Surrogate-model predictions

2H-molybdenum disulfide (No. 194), C–Li complex (C_{Mo}–Li_{Mo}) / estimated HSE06 hybrid DFT (remark: shallow levels aren't counted) / (-/2-) double acceptor level above the valence band 0.74 eV
hafnon (hafnium silicate), Cl–Ge complex (Cl_{O}–Ge_{Si}) / ML-estimated HSE06 hybrid DFT (remark: shallow levels aren't counted) / (2+/+) double donor level below the conduction band 7.07 eV
2H-tungsten diselenide, P–N complex (P_{Se}–N_{i}) / ML-predicted HSE06 hybrid DFT (remark: shallow levels aren't counted) / (+/0) donor level above the valence band 0.62 eV
wurtzite zinc oxide, Ag–vacancy complex (Ag_{Zn}–V_{O}) / ML-estimated HSE06 hybrid DFT (remark: shallow levels aren't counted) / (+/-) transition level above the valence band 2.01 eV
quartz (silica) (No. 154), Te–Cu complex (Te_{O}–Cu_{i}) / ML-estimated HSE06 hybrid DFT / E_bind (positive if bound) for neutral pair from neutral constituents 1.2 eV
zinc-blende cadmium telluride, F–Mn complex (F_{i}–Mn_{i}) / surrogate HSE06 hybrid DFT (remark: shallow levels aren't counted) / (+/0) donor level above the valence band 0.67 eV
3C-silicon carbide (No. 216), P–Li complex (P_{Si}–Li_{i}) / ML-estimated HSE06 hybrid DFT / E_bind (positive if bound) for p-type limit, E_F = E_v -0.53 eV
2H-tungsten disulfide (No. 194), Sn–Zr complex (Sn_{W}–Zr_{W}) / ML-HSE06 hybrid DFT / E_bind (positive if bound) for Sn_{W}^- + Zr_{W}^2- → (Sn_{W}–Zr_{W})^3- -0.8 eV
ordered Hf0.5Zr0.5O2 (No. 7), Ge–Mg complex (Ge_{Hf}–Mg_{Hf}), an ordered alloy / estimated HSE06 hybrid DFT / E_bind (positive if bound) for Ge_{Hf}^0 + Mg_{Hf}^+ → (Ge_{Hf}–Mg_{Hf})^+ 0.87 eV
cubic Y2O3 (Ia-3), Mg on Y's site next to N on O's site / estimated HSE06 hybrid DFT / E_bind (positive if bound) for Mg_{Y}^- + N_{O}^0 → (Mg_{Y}–N_{O})^- 0.3 eV
monoclinic zirconia, C–vacancy complex (C_{Zr}–V_{Zr}) / ML-predicted HSE06 hybrid DFT / E_bind (positive if bound) for E_F = E_v + E_g/2 1.61 eV
wurtzite gallium nitride (No. 186), Hf–N complex (Hf_{Ga}–N_{i}) / ML-estimated HSE06 hybrid DFT / E_bind (positive if bound) for Hf_{Ga}^+ + N_{i}^+ → (Hf_{Ga}–N_{i})^2+ -0.49 eV
hafnium oxide (No. 29), hafnium divacancy (V_{Hf}–V_{Hf}) / ML-HSE06 hybrid DFT (remark: shallow levels aren't counted) / (-/2-) double acceptor level above the valence band 1.69 eV
zinc-blende InP (F-43m), Ga on P's site next to S on P's site / ML-estimated HSE06 hybrid DFT / E_bind (positive if bound) for Ga_{P}^0 + S_{P}^+ → (Ga_{P}–S_{P})^+ 0.18 eV
IGZO (No. 10), F–Na complex (F_{O}–Na_{Ga}), an ordered alloy / ML-predicted HSE06 hybrid DFT / E_bind (positive if bound) for F_{O}^+ + Na_{Ga}^2- → (F_{O}–Na_{Ga})^- 1.38 eV
CuAu-I ordered InGaAs2 (P-4m2), Ge on In's site next to Zn on In's site, an ordered alloy / ML-estimated HSE06 hybrid DFT / E_bind (positive if bound) for n-type limit, E_F = E_c 0.24 eV
diamond cubic silicon, Sc–Be complex (Sc_{Si}–Be_{i}) / estimated HSE06 hybrid DFT / E_bind (positive if bound) for Sc_{Si}^- + Be_{i}^2+ → (Sc_{Si}–Be_{i})^+ 1.53 eV
C (Fd-3m), Mg on C's site next to interstitial Cl / estimated HSE06 hybrid DFT (remark: shallow levels aren't counted) / (2+/+) double donor level below the conduction band 5.17 eV
theta-alumina, W–Na complex (W_{Al}–Na_{i}) / ML-estimated HSE06 hybrid DFT / E_bind (positive if bound) for p-type limit, E_F = E_v -1.28 eV
rock-salt magnesium oxide, C–Na complex (C_{Mg}–Na_{Mg}) / estimated HSE06 hybrid DFT / E_bind (positive if bound) for C_{Mg}^0 + Na_{Mg}^- → (C_{Mg}–Na_{Mg})^- 0.42 eV
rutile titanium dioxide (No. 136), Be–Li complex (Be_{i}–Li_{i}) / estimated HSE06 hybrid DFT / E_bind (positive if bound) for neutral pair from neutral constituents -0.04 eV
beta-gallium oxide, Sc–vacancy complex (Sc_{Ga}–V_{O}) / ML-HSE06 hybrid DFT (remark: shallow levels aren't counted) / (2+/0) transition level above the valence band 2.79 eV
c-indium oxide, Sb–C complex (Sb_{In}–C_{i}) / ML-predicted HSE06 hybrid DFT (remark: shallow levels aren't counted) / (6+/4+) transition level below the conduction band 1.69 eV
yttrium fluoride (No. 62), Co hopping between interstitial positions, orthorhombic, q = +3 / ML-r2SCAN meta-GGA / migration barrier 2.07 eV
zinc-blende GaAs (F-43m), vacancy of As next to interstitial Cr / surrogate HSE06 hybrid DFT (remark: shallow levels aren't counted) / (2+/+) double donor level above the valence band 0.09 eV
β-silicon nitride, Fe–Ge complex (Fe_{Si}–Ge_{Si}) / ML-predicted HSE06 hybrid DFT / E_bind (positive if bound) for Fe_{Si}^0 + Ge_{Si}^0 → (Fe_{Si}–Ge_{Si})^0 0.04 eV
cubic aluminum arsenide, Sr–H complex (Sr_{Al}–H_{i}) / estimated HSE06 hybrid DFT / E_bind (positive if bound) for Sr_{Al}^- + H_{i}^- → (Sr_{Al}–H_{i})^2- -0.23 eV
TaN (P-6m2), Mn migration by the vacancy mechanism, WC-type, on N's site, paired with a vacancy of N / ML-estimated r2SCAN meta-GGA / migration barrier 4.42 eV
rutile SnO2 (P42/mnm), Al on Sn's site next to Mg on Sn's site / estimated HSE06 hybrid DFT / E_bind (positive if bound) for Al_{Sn}^- + Mg_{Sn}^- → (Al_{Sn}–Mg_{Sn})^2- 0.11 eV
h-BN (P63/mmc), B on N's site next to interstitial Li / surrogate HSE06 hybrid DFT / E_bind (positive if bound) for neutral pair from neutral constituents 3.52 eV
calcium fluoride (No. 225), C–Li complex (C_{i}–Li_{i}) / ML-HSE06 hybrid DFT (remark: shallow levels aren't counted) / (-/2-) double acceptor level below the conduction band 0.01 eV
rutile germanium dioxide, Ca–Si complex (Ca_{Ge}–Si_{O}) / estimated HSE06 hybrid DFT (remark: shallow levels aren't counted) / (-/2-) double acceptor level below the conduction band 0.44 eV